Within ML-r2SCAN+U, MnO6PuRa2 (space group Fm-3m) is found to have an E_f of -2.90 eV per atom.

N5Nb2Ta (space group Cmc21) was studied in ML-r2SCANh, where its estimated band gap equals 1.98 eV.

Within ML-r2SCAN with hybrid band edges, amorphous Lu0.6Mg0.4O0.79N0.34 on monolayer WS2 (remark: a learned potential made the glass; this method failed a lab check) is found to have a conduction band offset (CBO, Lu0.6Mg0.4O0.79N0.34 relative to WS2) of 2.23 eV.

ClGdO4Sb2 (space group P4/mmm) (at 300 K) was studied in ML-DFT-r2SCAN, where its κ_L (isotopically pure) equals 6.0 W/m·K.

BrCsCuF (space group Cmcm) was studied in ML-r2SCAN+rVV10, where its effective mass (holes) equals 3.3 m_0.

Within ML-DFT-r2SCAN, GeNaNbS5 (space group P21/c) (remark: without LO-TO splitting) is found to have a highest Γ-point phonon frequency of 472 1/cm.

a film of tungsten(110) on magnesium oxide (110) was studied in ML-r2SCAN+rVV10 with HSE06 band edges, where its n-type SBH equals 2.55 eV.

BL TaRuS4 was studied in ML-r2SCAN+rVV10 (remark: this method failed a lab check), where its interlayer separation energy equals 0.364 J/m2.

Within ML-DFT-r2SCAN, Ni2Pr2Sr3 (space group Cmmm) is found to have an E_f of -0.07 eV per atom.

AgNi2S4 (space group Fd-3m) was studied in ML-r2SCAN+rVV10, where its plasma frequency equals 2.55 eV.

amorphous In0.52Al0.25Ge0.19Hf0.04O1.615 was studied in ML-r2SCAN+rVV10 (remark: a learned potential made the glass), where its volumetric mass density equals 5.75 g/cm3.

Within ML-r2SCAN+rVV10, Sc4TaN5 (space group C2/m) is found to have an estimated band gap of 0.00 eV.